# Surrogate-model predictions for possibly hypothetical materials

We ran ML-r2SCAN with HSE06 band edges on the $\mathrm{H_{i}}$ defect in Au$_{2}$O$_{4}$Sr in I4$_{1}$/a (remark: further charges may be stable) and found that its transition level above valence band (0/-1) is 2.63 eV.